Machine-learning estimates, not calculations

compound  functional  remark  work of separation [J/m²]
Aem2 Ta₃S₂(010) grown on P4₂/mnm TaO₂(101)  ML-r2SCAN+rVV10  -  0.68
Fm-3m Co(111) on Pm-3m TiTc(100)  ML-r2SCAN+rVV10  -  4.48
I4/mmm NbPd₃(001) grown on R-3m RbLaO₂(0001)  ML-r2SCAN+rVV10  this method failed a lab check: work of separation  0.6
I4₁md TaAs(001) grown on P4/mmm TaRu(101)  ML-r2SCAN+rVV10  -  4.79
P2₁/c MoO₂(10-1) grown on C2/m Al₂O₃(100)  ML-r2SCAN+rVV10  this method failed a lab check: work of separation  0.94
Pm-3m NdCd(110) on Pm-3m CsAu(110)  ML-r2SCAN+rVV10  this method failed a lab check: work of separation  0.95
Fm-3m SrSe(100) grown on P6₃/m AcCl₃(10-10)  ML-r2SCAN+rVV10  -  0.32
AgMg(110) on Co-ended CoSi(111)  ML-r2SCAN+rVV10  this method has passed no lab check, and failed one on pairs that react  2.27